Estimated by a model fitted to DFT

ML-predicted HSE06 hybrid DFT run on monoclinic HfO2 in P21/c, P on O's site next to Zr on Hf's site (remark: shallow levels aren't counted) finished: trap level Et − Ev (+/−) = 2.46 eV